ML estimates for possibly hypothetical materials (not simulated directly)

We ran ML-HSE06 with spin–orbit coupling on the interface of CdS₀.₃₁₂₅Se₀.₅₆₂₅Te₀.₁₂₅ with InₓGa₁₋ₓSb (x = 0.1875) on GaSb(001) (remark: this method failed a lab check) and found that its electron barrier from the first layer into the second is 0.47 eV.
We ran ML-r²SCAN on mercury in platinum at 600 K and found that its free energy of segregation to grain boundaries is -0.34 eV.
We ran ML-r2SCAN+rVV10 with HSE06 band edges on I41/amd Mo2N(001) on Fm-3m CsF(100) (remark: this method failed a lab check) and found that its electron barrier is 1.23 eV.
We ran ML-r²SCAN on ScNiMn₂ intermetallic (Cmcm) and found that its phonon-limited resistivity at 300 K is 49 μΩ cm.
We ran ML-r²SCAN on HoHgSb (holmium mercury antimonide) (F4̄3m) and found that its static dielectric constant is 31.7.
We ran ML-r2SCAN+rVV10 on a-Hf₀.₆₅Si₀.₂₆Zr₀.₀₉O₁.₇₄₂N₀.₁₇₂ (remark: a learned potential made the glass) and found that its Young's modulus is 130 GPa.
We ran ML-r²SCAN on CuCdAlTe₃ (copper cadmium aluminum telluride) (Cc) and found that its mean electron effective mass is 0.128 m_e.
When Cs₂RbK₆P₃ (cesium rubidium potassium phosphide) (P3̄m1) is calculated with ML-r2SCANh (remark: without LO-TO splitting), the highest zone-center phonon frequency is 203 cm-1.